Predictions of a model fitted to DFT for real and hypothetical materials (not simulated directly).

crystal	space group	case	theory	remark	result
Zn₄Te₃Se	P4̄3m	N-for-Te substitution (NTe)	ML-DFT-HSE06	further charges may be stable	(0/-1) level relative to the valence band maximum 0.08 eV
1T-PdTe₂(0001)/cubic Rb₂O(111) Schottky contact	-	-	ML-r²SCAN+rVV10 with HSE06 band edges	this method failed a lab check	Schottky barrier Φn 2.08 eV
In₀.₇₅Ga₀.₂₅As₀.₄₃₇₅P₀.₅₆₂₅/In₀.₆₈₇₅Al₀.₃₁₂₅As₀.₆₈₇₅P₀.₃₁₂₅ interface, (001) orientation, at the in-plane lattice constant of In₀.₇₅Al₀.₂₅As	-	-	ML-HSE06 + spin-orbit coupling	this method failed a lab check	VBO (In₀.₇₅Ga₀.₂₅As₀.₄₃₇₅P₀.₅₆₂₅ − In₀.₆₈₇₅Al₀.₃₁₂₅As₀.₆₈₇₅P₀.₃₁₂₅) 0.08 eV
(100)-oriented NiRhBi surface	P4/nmm	-	ML-DFT-r2SCAN	-	E_surf 0.97 J m-2
Ir5SnP	P4/mmm	(113) surface	ML-DFT-r2SCAN	-	WF 4.99 eV
orthorhombic LiC(112) grown on monoclinic La₂Si₂O₇(001)	-	-	ML-r²SCAN+rVV10 with HSE06 band edges	-	VBO (LiC − La₂Si₂O₇) 0.78 eV
In₂TiTe₄	I4̄	vanadium-for-In substitution	ML-DFT-HSE06	further charges may be stable	(+1/0) level relative to the valence band maximum 0.01 eV
amorphous W35Ni50P15	-	-	ML-DFT-r2SCAN	a learned potential made the glass	formation energy per atom -0.03 eV atom⁻¹